To the reader: each result here is what a machine-learned model estimates the named functional would give, not a calculation or measurement. Some random noise has been added.

The surrogate HSE06 number for the pairwise binding energy of HfSiO4 (I41/amd) with one Cl atom in place of a host O atom sitting right next to vanadium occupying one Hf site (remark: all defects neutral) is about 2.2 eV.
Entry for the first-neighbour pair formed by the Hf_i defect and the Be_In substitutional defect in In0.5Ga0.5As, with In and Ga in alternate (001) planes (the real alloy is mostly random): surrogate HSE06 defect-pair binding energy (all species neutral, positive for attraction) = 0.9 eV.
System: one Au atom in an interstitial position in the first coordination shell of a single Ta atom replacing Zn in ZnS (remark: all defects neutral); functional: surrogate HSE06; defect-pair binding energy: 2.1 eV.
When a pair of adjacent defects in rhombohedral LaAlO3 comprising substitutional P on the O site and the Bi-on-La substitution is treated with surrogate HSE06, the defect-pair binding energy (all species neutral, positive for attraction) is 3.9 eV.
For a system consisting of the B_i defect as a nearest neighbour of the Na_i defect in θ-Al2O3, the surrogate HSE06 defect binding energy (pair and separate parts all uncharged, positive means bound) is 0.9 eV.
For the neutral binding energy (referenced to the two isolated neutral defects, positive if pairing is favoured) for a single Cu interstitial and the Y monovacancy in adjacent positions in the Y2O3 lattice, the surrogate HSE06 value is 6.7 eV.
The surrogate HSE06 data give the pair dissociation energy (energy needed to split the neutral pair into isolated neutral defects) for the nearest-neighbour pair of Si substituting for N and N at an interstitial site in bulk hexagonal BN as 1.7 eV.
Our surrogate HSE06 estimate of the binding energy for an empty Hf lattice site in the first coordination shell of an extra Na atom between lattice sites in hafnon, HfSiO4 (remark: all defects neutral) is 9.04 eV.
What does surrogate HSE06 give for the binding energy (separated minus paired, all defects neutral) of a pair of adjacent defects in litharge-type SnO comprising a single W interstitial and Pt at a site normally held by Sn? 3.4 eV.
